Every entry in this file is a machine-learned estimate of what the listed functional would return, not a calculated or measured result. Some random noise has been added.

The short answer is that the ML-HSE06 pair binding energy (neutral pair from neutral constituents, isolated defects minus complex) for F on Si's site next to Sr on Si's site in zinc-blende SiGe (F-43m, an ordered alloy) is 2.6 eV.
Note on As$_{Si}$-Ru$_{i}$ in Si: E$_{bind}$ (energy released on pairing) for neutral defects with ML-HSE06 is 0.49 eV.
According to ML-HSE06, the pairing energy (neutral defects, positive = bound) for Hf on Ge's site next to Ni on Ge's site in zinc-blende SiGe (F-43m, an ordered alloy) equals 0.92 eV.
The predicted binding energy E_b (neutral defects, > 0 is attractive) for the Li–W complex (LiGe–WGe) in zinc-blende Si0.5Ge0.5 (ordered mixed crystal), using ML-HSE06, is about 1.0 eV.
Our ML-HSE06 estimate of the incremental interstitial binding energy for a single Li interstitial bound to a vacancy decorated with four In on adjacent substitutional sites in diamond-cubic Ge (Fd-3m) (remark: all defects neutral) is about 1.2 eV.
ML-HSE06 interstitial detachment energy (cost of moving the added interstitial far from the cluster, all species neutral) for the Au_i defect held at the dopant-decorated vacancy Te3V in diamond cubic Si (No. 227): 2.43 eV.
When C replacing Si neighboring F replacing Si in zinc blende SiGe (ordered mixed crystal) is treated with ML-HSE06, the binding energy (positive if they attract) (between neutral defects) is 0.46 eV.
Q: What is the ML-HSE06 Eb (positive = bound) for neutral defects for a scandium–niobium defect pair (Sc_Ge–Nb_Ge) in zinc-blende Si0.5Ge0.5 (F-43m, ordered alloy structure)? A: 1.35 eV.
With ML-HSE06, the binding energy (positive if they attract) (between neutral defects) for the copper–vacancy pair (VGe–CuGe) in α-germanium is 1.0 eV.
Here the E_bind (neutral pair from neutral constituents, isolated defects minus complex) for the complex formed by Be at the Si position and a Li interstitial in zinc-blende SiGe (an ordered alloy) is given by ML-HSE06 as 1.7 eV.
According to ML-HSE06, the binding energy E_b for neutral defects (> 0 is attractive) for a Ge vacancy neighboring a vanadium dopant on a Ge site in zinc-blende Si0.5Ge0.5 (F-43m, long-range-ordered alloy) equals 2.64 eV.
Evaluating the total association energy (energy released when the vacancy and all dopants come together, all species neutral) for a vacant site bordered by two Sb and two Te in substitutional positions in elemental silicon with ML-HSE06 gives about 8.64 eV.
Turning to C_i–Cl_i in diamond cubic Si (Fd-3m, No. 227), the ML-HSE06 binding energy (> 0 is attractive) for neutral defects amounts to 0.9 eV.
The ML-HSE06 functional places the pair binding energy for neutral defects (positive = bound) for Zn on Si's site next to interstitial Li in diamond cubic Si (Fd-3m) at about 1.6 eV.
For the Co-Li pair (Co_Ge–Liᵢ) in zincblende Si₀.₅Ge₀.₅ (F4̄3m, ordered alloy phase), the E_bind for neutral pair from neutral constituents (energy cost of separating the pair) at the ML-HSE06 level of theory is 1.5 eV.
